Estimated by a model fitted to DFT

ML-HSE06 run on monoclinic HfO2 (P21/c), 1NN complex of N at an interstitial site with In substituting for Hf (remark: shallow levels aren't counted) finished: ε(+3/+2) measured down from the conduction band edge = 5.57 eV